Machine-learning estimates, not calculations

At the estimated HSE06 level, Fe substituting for Si beside B replacing a Si atom in 4H-SiC shows a binding energy (positive if they attract) (B_Si(0) + Fe_Si(+1) → B_Si–Fe_Si(+1)) of 0.56 eV.
According to ML-estimated HSE06, a Li interstitial beside substitutional P on the Hf sublattice in baddeleyite-type HfO2 (remark: shallow levels aren't counted) has a 0/-2 level, VBM-referenced of 4.6 eV.
At the surrogate HSE06 level, the 1NN complex of B substituting for Ga with a single Ti atom replacing Ga in wurtzite GaN (remark: shallow levels aren't counted) shows an energy of the +1/0 transition above the valence band top of 2.8 eV.
According to surrogate HSE06, a nearest-neighbor pair of substitutional Ca on the Al sublattice and As on the Al site in wurtzite AlN has a binding energy of the complex formed via As_Al(-2) + Ca_Al(-1) → As_Al–Ca_Al(-3) of -0.49 eV.
At the ML-estimated HSE06 level, Sc on the Si sublattice next to one B atom in place of a host Si atom in α-quartz SiO2 (remark: shallow levels aren't counted) shows a +1/0 transition level relative to the CBM (downward) of 7.4 eV.